Source of all values: a machine-learned model estimating the named method's output, not calculations or measurements. Some random noise has been added.

Based on estimated DFT (r2SCAN), the interface segregation energy (lowest-energy interface site minus semiconductor bulk site) for Y0.6B0.4O1.5 on Si (100) with an interstitial Cu atom at the interface (remark: an idealized interface; a learned potential made the glass) is estimated at about -0.3 eV.
For the relaxed interfacial work of separation for RuAl (110) on WC-ended ζ-Fe2N-structured W2C (110) with 1.1e15 atoms/cm² of C between them (remark: not checked against measurements), the estimated DFT (r2SCAN) value is 3.3 J/m^2.
For a single vanadium interstitial attached to a vacancy with two Si on neighbouring lattice sites in diamond-cubic germanium, estimated hybrid DFT (HSE06) gives the interstitial trapping energy (energy before capture minus energy after, neutral charge states throughout) as about 3.88 eV.
The estimated DFT (r2SCAN) number for the segregation energy (best interface site versus semiconductor bulk, negative values favour pile-up) of an interstitial Pt atom sitting between the ZrC film and the Si (110) surface (remark: an idealized interface) is -3.3 eV.
If you need the segregation energy (minimum dopant energy over interface sites minus its energy within the semiconductor) for Sb substituting for Ge at an interface site in the Ga/Ge (100) stack (remark: an idealized interface), estimated DFT (r2SCAN) gives -1.5 eV.
Density functional theory with estimated DFT (r2SCAN) puts the relaxed separation energy per unit area for a film of CuAu (101) on anti-CdI2-structured Nb2C (01-11) with 1.9 atoms/nm² of P at the interface (remark: not checked against measurements) at 1.98 J/m^2.
Within estimated hybrid DFT (HSE06), the binding energy (positive if they attract) (between neutral defects) for Al on Ga's site next to interstitial Mn in zinc-blende GaAs (F-43m) comes to 0.2 eV.
Estimated DFT (r2SCAN) | the Au (001)/CuAl2-structured Ni2B (112) junction incorporating 0.40 ML of H (remark: not checked against measurements) | separation energy per unit area (after relaxation, impurity kept on the side that minimizes the energy) | about 1.8 J/m^2
Result for the Mo (110)-on-matlockite-structured LaOCl (001) interface carrying 0.58 ML of S (remark: not checked against measurements), estimated DFT (r2SCAN) level, relaxed work of separation (impurity left on the energetically preferred surface): 0.2 J/m^2.
The pairing energy for neutral pair from neutral constituents (positive means attraction) that estimated hybrid DFT (HSE06) assigns to substitutional H on the Ge site adjacent to a S interstitial defect (H_Ge–S_i) in zinc-blende Si0.5Ge0.5 (an ordered alloy) is about 3.2 eV.
Modelling the Ag–Au complex (Ag<sub>Ti</sub>–Au<sub>i</sub>) in anatase TiO<sub>2</sub> with estimated hybrid DFT (HSE06), one finds that the complex binding energy (neutral pair from neutral constituents, isolated defects minus complex) is 1.70 eV.
Note on Ni on Ti's site next to Zr on Ti's site in tetragonal SrTiO3 (I4/mcm): binding energy for neutral pair from neutral constituents (positive if bound) with estimated hybrid DFT (HSE06) is 0.4 eV.
The estimated hybrid DFT (HSE06) result for the binding energy of the complex for neutral pair from neutral constituents (isolated defects minus complex) of a pair made of a niobium dopant on a gallium site and a carbon dopant on a gallium site (Nb_{Ga}–C_{Ga}) in zincblende gallium(III) arsenide is 0.4 eV.
The overall binding energy obtained with estimated hybrid DFT (HSE06) for the vacancy-centred InAsV cluster in diamond cubic Si (Fd-3m) (remark: all defects neutral) is about 3.86 eV.
What does estimated hybrid DFT (HSE06) give for the binding energy (positive if they attract) (between neutral defects) of Y on Zn's site next to interstitial W in zinc-blende ZnSe (F-43m)? 0.7 eV.
The estimated r2SCAN+rVV10 functional places the relaxed separation energy per unit area for La (001) deposited over O at 1 monolayer coverage on A-type sesquioxide-structured La2O3 (0001) (remark: this method failed a lab check: a work of adhesion's change between two substrates) at 1.5 J/m^2.
Entry for the Ag-Pd pair (Agᵢ–Pdᵢ) in diamond-cubic germanium: estimated hybrid DFT (HSE06) binding energy of the complex for neutral defects (positive if bound) = 0.8 eV.
